Calculated results with some random noise added

- monoclinic ordered Hf0.5Zr0.5O2 (#7), Al_Hf–F_O, ordered alloy structure: approximate HSE06 binding energy (positive if they attract) (Al_Hf(-1) + F_O(-1) → Al_Hf–F_O(-2)) 0.17 eV
- 4H-SiC, H_i–N_i: approximate HSE06 (remark: N_i can rearrange into a lower defect) binding energy (positive if they attract) (H_i(+1) + N_i(0) → H_i–N_i(+1)) 2.42 eV
- m-HfO2, La_Hf–W_Hf: approximate HSE06 binding energy (positive if they attract) (La_Hf(-1) + W_Hf(+1) → La_Hf–W_Hf(0)) 0.48 eV
- zinc-blende GaAs, Be_Ga–Sn_Ga: approximate HSE06 binding energy (positive if they attract) (Fermi level at the valence band's top) 0.65 eV
- alpha-Ge, V_Ge–Li_i: approximate HSE06 (remark: the atom fills the vacancy) binding energy (positive if they attract) (v_Ge(-4) + Li_i(+1) → v_Ge–Li_i(-3)) 0.95 eV
- wurtzite GaN, As_N–Zn_Ga: approximate HSE06 (remark: As_N–Zn_Ga can rearrange into a lower defect) binding energy (positive if they attract) (As_N(0) + Zn_Ga(-1) → As_N–Zn_Ga(-1)) 0.22 eV
- monoclinic ZrO2, Ga_Zr–Si_Zr: approximate HSE06 (remark: the host may rearrange around Ga_Zr–Si_Zr(+1)) binding energy (positive if they attract) (Ga_Zr(0) + Si_Zr(+1) → Ga_Zr–Si_Zr(+1)) 0.79 eV
- 2H-MoS2 (#194), Ta_Mo–V_S: approximate HSE06 binding energy (positive if they attract) (Ta_Mo(-1) + v_S(-1) → Ta_Mo–v_S(-2)) -0.62 eV